Machine-learning estimates, not calculations

ML-r2SCAN+rVV10 gives Pmmn Cu₃Ge(001) covered by P6₃/mmc C(0001) an interface separation energy of 0.45 J m⁻².
ML-r2SCAN+rVV10 gives Pnma Bi₂S₃(100) covered by P2₁/m V₂O₅(001) an interface separation energy of 0.25 J m⁻².